Surrogate-model predictions

estimated HSE06 run on cuprite (Cu2O), C_O-Na_Cu pair (remark: shallow levels aren't counted) finished: ε(0/-1) referenced to the valence band edge = 0.94 eV